Estimated by a model fitted to DFT

With ML-estimated r²SCAN+rVV10, we obtain for a tetragonal TaTe4 (110)/tetragonal Bi2O2Se (101) junction (remark: this method failed a lab check: work of separation) a work of separation per unit area of 0.25 J/m^2.

Calculations on a cubic Cs2TeCl6 (110)/tetragonal K2PdCl4 (201) junction with ML-estimated r²SCAN+rVV10 yield a work of separation per unit area of 0.33 J/m^2.